Estimated by a model fitted to DFT

crystal, space group, case, functional, result
β-Si3N4, -, interstitial Mn atom in the first coordination shell of substitutional Se on the N site, ML-estimated HSE06, binding energy in the neutral charge state 1.13 eV
wurtzite ZnO, -, La_Zn-Na_i pair, surrogate HSE06, pair binding energy for a Fermi level at mid-gap -0.39 eV
bulk 2H-WSe2, -, Se vacancy paired with interstitial F, ML-estimated HSE06, binding energy for v_Se(0) + F_i(-1) → v_Se–F_i(-1) 0.77 eV
"crystalline InGaZnO4, with Ga and Zn ordered in rows", -, Hf on In's site next to Li on In's site, ML-predicted HSE06, binding energy (positive if they attract) (Hf_In(+1) + Li_In(-2) → Hf_In–Li_In(-1)) 0.92 eV
3C-SiC, F-43m, "Sc on C's site next to interstitial vanadium (V, which isn't a vacancy)", ML-estimated HSE, binding energy (positive if they attract) (Fermi level at mid-gap) 1.94 eV
germanium, -, oxygen interstitial beside an oxygen atom at an interstitial site, estimated HSE06, binding energy (positive if they attract) (O_i(0) + O_i(0) → O_i–O_i(0)) 0.6 eV
bixbyite In2O3, -, Li_In-Mn_i complex, surrogate HSE06, binding energy (positive if they attract) (Li_In(0) + Mn_i(+3) → Li_In–Mn_i(+3)) 3.42 eV
rutile GeO2, P42/mnm, Sc on Ge's site next to interstitial Ni, estimated HSE06, energy released by the reaction Sc_Ge(-1) + Ni_i(+1) → Sc_Ge–Ni_i(0) 0.76 eV
HfZrO4, Pc, "La on Zr's site next to interstitial Na, an ordered alloy", ML-estimated HSE06, binding energy (positive if they attract) (La_Zr(-1) + Na_i(-1) → La_Zr–Na_i(-2)) 0.3 eV
monoclinic ZrO2, -, 1NN complex of one Ga atom in place of a host Zr atom with a single K atom replacing Zr, surrogate HSE06, binding energy of the complex formed via Ga_Zr(-1) + K_Zr(+1) → Ga_Zr–K_Zr(0) 1.77 eV
hexagonal GaN, -, Ge_Ga-Mn_Ga pair, ML-estimated HSE06, binding energy at E_F = the conduction band's bottom 0.52 eV
α-quartz SiO2, -, Sn_Si-Fe_i pair, ML-predicted HSE06, binding energy (positive if they attract) (Fermi level at the conduction band's bottom) 0.97 eV
ferroelectric orthorhombic HfO2, -, Si on the O site beside In in place of one Hf atom, ML-estimated HSE06, binding energy in the neutral charge state 3.03 eV
diamond cubic Si, -, complex of silver replacing a silicon atom and silver replacing a silicon atom, surrogate HSE06, complex binding energy with E_F at mid-gap 1.71 eV
α-Al2O3, -, Nb at an Al site paired with Ti in place of one Al atom, estimated HSE06, association energy for Nb_Al(0) + Ti_Al(0) → Nb_Al–Ti_Al(0) 0.59 eV
zinc-blende InP, F-43m, Ta in place of one In atom paired with a missing In atom, estimated HSE06, energy gain upon Ta_In(+2) + v_In(-2) → Ta_In–v_In(0) 1.44 eV